Surrogate-model predictions

Compound; Symmetry; System; Theory; Binding energy (positive if they attract) (S_O(0) + W_Hf(-2) → S_O–W_Hf(-2)) [eV]
HfO2; Pca21; nearest-neighbour configuration of the S-on-O substitution and W occupying one Hf site; ML-predicted HSE06; 1.2